Rough figures, taken from calculations and perturbed at random

zinc-blende SiGe (F-43m), As on Si's site next to Sb on Si's site, an ordered alloy / approximate HSE06 / binding energy of the complex (As_Si (q = +1) + Sb_Si (q = +1) + e⁻ ⇌ (As_Si-Sb_Si) (q = +1), positive if bound): -0.03 eV
β-Ga2O3 (C2/m), N on O's site next to Si on Ga's site / approximate HSE06 (remark: N_O–Si_Ga(+5) is lower with its parts further apart; N_O–Si_Ga(+5) has rearranged away from the named sites; the host may rearrange around N_O–Si_Ga(+5); N_O–Si_Ga(+5) may not be converged) / E_CBM - E(2+/5+): 3.25 eV
monoclinic HfO2, complex formed by silicon replacing hafnium and an interstitial copper atom / approximate HSE06 / E_CBM - E(-/0): 1.49 eV
MgO (Fm-3m), Na on Mg's site next to a vacancy of Mg / approximate HSE06 / binding energy of the complex (Na_Mg (q = -1) + V_Mg (q = +1) ⇌ (Na_Mg-V_Mg) (q = 0), positive if bound): 0.56 eV
BN (F-43m), C on B's site next to a vacancy of N / approximate HSE06 (remark: C_B–v_N(-2) can rearrange into a lower defect; the host may rearrange around C_B–v_N(-2); C_B–v_N can rearrange into a lower defect) / E(2-/0) - E_VBM: 4.53 eV
wurtzite GaN, complex formed by an interstitial fluorine atom and an interstitial hydrogen atom / approximate HSE06 (remark: F_i–H_i can rearrange into a lower defect; F_i can rearrange into a lower defect) / binding energy of the complex (F_i (q = 0) + H_i (q = +1) ⇌ (F_i-H_i) (q = +1), positive if bound): 0.86 eV
monoclinic ZrO2 (P21/c), C on O's site next to Hf on Zr's site / approximate HSE06 / binding energy of the complex (C_O (q = -2) + Hf_Zr (q = 0) ⇌ (C_O-Hf_Zr) (q = -2), positive if bound): 0.02 eV
2H-AlN, complex formed by calcium replacing aluminum and hafnium replacing aluminum / approximate HSE06 / binding energy of the complex (neutral pair from neutral constituents, positive if bound): 4.66 eV
zircon-type O4SiZr, complex formed by aluminum replacing silicon and nitrogen replacing oxygen / approximate HSE06 / binding energy of the complex (Al_Si (q = -1) + N_O (q = 0) ⇌ (Al_Si-N_O) (q = -1), positive if bound): -0.6 eV
corundum Al2O3, interstitial helium (He_i) diffusion, q=0 / approximate r2SCAN / ΔE_m for 3D migration: 2.24 eV
CuAu-I ordered As2GaIn (P-4m2, no. 115), complex formed by zinc replacing gallium and a vacancy on the gallium sublattice, ordered mixed crystal / approximate HSE06 (remark: Zn_Ga–v_Ga(-2) is lower with its parts further apart; the host may rearrange around Zn_Ga–v_Ga(-2); Zn_Ga–v_Ga can rearrange into a lower defect; v_Ga can rearrange into a lower defect) / binding energy of the complex (Zn_Ga (q = -1) + V_Ga (q = -1) ⇌ (Zn_Ga-V_Ga) (q = -2), positive if bound): -0.19 eV
4H-SiC (P63mc), B on Si's site next to O on C's site / approximate HSE06 (remark: B_Si–O_C(-1) may not be converged; at or just beyond a band edge in HSE06) / E(-/0) - E_VBM: 3.15 eV
α-quartz GeO2, complex formed by aluminum replacing germanium and yttrium replacing germanium / approximate HSE06 (remark: Al_Ge–Y_Ge can rearrange into a lower defect; the host may rearrange around Al_Ge–Y_Ge(+2)) / E(0/2+) - E_VBM: -0.09 eV
HfO4Zr (Pc, no. 7), complex formed by magnesium replacing hafnium and titanium replacing hafnium, ordered mixed crystal / approximate HSE06 / binding energy of the complex (Fermi energy at the conduction band edge, positive if bound): -0.57 eV
B3 AlAs, complex formed by tellurium replacing arsenic and a vacancy on the arsenic sublattice / approximate HSE06 (remark: the host may rearrange around Te_As–v_As(-1); Te_As–v_As can rearrange into a lower defect) / binding energy of the complex (Te_As (q = +1) + V_As (q = -1) + e⁻ ⇌ (Te_As-V_As) (q = -1), positive if bound): 0.68 eV
zinc-blende AsGa, complex formed by selenium replacing arsenic and silicon replacing gallium / approximate HSE06 / E(0/2+) - E_VBM: 0.62 eV
diamond cubic Si (Fd-3m, no. 227), complex formed by a substitutional selenium atom and a substitutional tellurium atom / approximate HSE06 / binding energy of the complex (Fermi energy at the conduction band edge, positive if bound): 1.41 eV
orthorhombic F3Y, interstitial antimony (Sb_i) diffusion, q=+3 / approximate r2SCAN / energy barrier for migration along [0 1 0]: 1.74 eV
GaInO4Zn (P2/m, no. 10), complex formed by tin replacing indium and a vacancy on the gallium sublattice, ordered mixed crystal / approximate HSE06 (remark: the host may rearrange around v_Ga(0); v_Ga can rearrange into a lower defect) / binding energy of the complex (neutral pair from neutral constituents, positive if bound): 0.99 eV
cubic O3Y2 (Ia-3, no. 206), complex formed by calcium replacing yttrium and nitrogen replacing oxygen / approximate HSE06 (remark: the host may rearrange around Ca_Y–N_O(+5); Ca_Y–N_O(+5) may not be converged) / E(3+/5+) - E_VBM: 0.45 eV
alpha-quartz O2Si (P3_221, no. 154), complex formed by phosphorus replacing silicon and phosphorus replacing silicon / approximate HSE06 (remark: the host may rearrange around P_Si–P_Si(-2)) / binding energy of the complex (Fermi energy at the conduction band edge, positive if bound): 0.45 eV
sinoite (N2OSi2), oxygen on the nitrogen site / approximate HSE06 / E_CBM - E(-/+): 2.18 eV
β-N4Si3, complex formed by silicon on the nitrogen site and silicon on the nitrogen site / approximate HSE06 / binding energy of the complex (Si_N (q = +1) + Si_N (q = +1) ⇌ (Si_N-Si_N) (q = +2), positive if bound): -0.25 eV
wurtzite OZn, complex formed by fluorine replacing oxygen and tin replacing zinc / approximate HSE06 / binding energy of the complex (F_O (q = +1) + Sn_Zn (q = +1) + e⁻ ⇌ (F_O-Sn_Zn) (q = +1), positive if bound): 0.85 eV
hexagonal La2O3, interstitial molybdenum (Mo_i) diffusion, q=+6 / approximate r2SCAN / energy barrier for migration within the (0 0 1) plane: 1.16 eV
fluorite-type NiSi2, nickel-vacancy-assisted migration of nickel-site platinum / approximate r2SCAN (remark: In r2SCAN the search met a form with two or more host atoms on other elements' sites, 3.0 eV under the path's top; The r2SCAN search in 96 sites also met a path whose top is at only about 2.9 eV) / ΔE_m for 3D migration: 3.74 eV
rhombohedral AlLaO3 (R-3c, no. 167), complex formed by fluorine replacing oxygen and an interstitial hydrogen atom / approximate HSE06 / binding energy of the complex (Fermi energy at the conduction band edge, positive if bound): 1.09 eV
bixbyite O3Sc2, interstitial copper (Cu_i) diffusion, q=+1 / approximate r2SCAN / ΔE_m for 3D migration: 0.45 eV
tetragonal SrTiO3 (I4/mcm), F on O's site next to a vacancy of Sr / approximate HSE06 (remark: sensitive to the host's soft mode; the perfect host can distort, which the reference lacks; the host may rearrange around F_O–v_Sr(+2); a lower state of F_O–v_Sr(+2) may be missing; the host may rearrange around v_Sr(0)) / binding energy of the complex (F_O (q = +1) + V_Sr (q = 0) + h⁺ ⇌ (F_O-V_Sr) (q = +2), positive if bound): 0.68 eV
cubic In2O3, complex formed by nitrogen replacing oxygen and a vacancy on the indium sublattice / approximate HSE06 / E(2+/4+) - E_VBM: 0.94 eV
CaF2 (Fm-3m), In migration by the interstitial mechanism, fluorite-type, charge +3 / approximate HSE06 (remark: r2SCAN's barrier changed by -0.52 eV from the smaller supercell to the larger, so it may not be converged in the cell's size; In r2SCAN a form with the displaced host atom further from the guest, or the host further rearranged, lies up to 0.4 eV below the lowest compact form; The lowest form's or the saddle's largest moves, in the smaller cell and then in HSE06, add up to over 0.8 Å, so HSE06's value is less sure) / ΔE_m for 3D migration: 2.43 eV